ML-r2SCAN+rVV10 with HSE06 band edges predicts that the AuSn(0001)/Sr<sub>3</sub>P<sub>4</sub>(010) interface (remark: this method failed a lab check) has an electron barrier of 0.65 eV. ML-DFT (r2SCAN) predicts that Lu<sub>2</sub>Ni<sub>9</sub>Al (No. 194) has an energy of formation of -0.42 eV/atom. ML-DFT (r2SCAN) predicts that Al6ZnSi (I-42m) has a plasma frequency of 9.23 eV. ML-r2SCAN+rVV10 with HSE06 band edges predicts that the TiSe<sub>2</sub>/ML antimonene contact (remark: this method failed a lab check) has an electron barrier of 1.59 eV. ML-RPBE gives a MgIrPb(11-21) slab (No. 189) an adsorption energy of Cl by RPBE of -1.34 eV. ML-r2SCAN+rVV10 with HSE06 band edges gives P63/mmc Ti3AlC2(0001) on P21/c La2Si2O7(001) (remark: this method failed a lab check) an electron barrier of 2.15 eV. ML-DFT (r2SCAN) predicts that BaMg2ZnGa2Se6 (P-4m2) (temperature: 300) has a mean lattice thermal conductivity with one isotope of each element at 300 K by the Boltzmann equation in r2SCAN of 2.36 W/(m K). ML-DFT (r2SCAN) gives amorphous Ge57Y23Ga20 oxide (remark: a learned potential made the glass) a formation energy of -2.48 eV/atom.